Estimates, from a fitted model

For each compound: ML-estimated band gap energy [eV]; ML-estimated formation enthalpy [eV/atom]
SnNa$_2$SO$_6$: 4.5, -1.93
MnCd3.6Zn0.4Te5: 1.8, -0.51
Al$_2$Y$_6$Te$_{14}$Ge: 0.8, -1.21
Cs$_3$Bi$_{0.24}$Sb$_{1.76}$Br$_9$: 2.5, -1.31
Sb0.16Bi0.84SeCl: 1.6, -0.65
Ga1.98Cu0.02O3: 4.8, -2.25
TaKSiSe$_5$: 1.6, -0.89
Bi$_{1.25}$Sb$_{0.75}$Te$_{1.2}$Se$_{1.8}$: 0.20, -0.22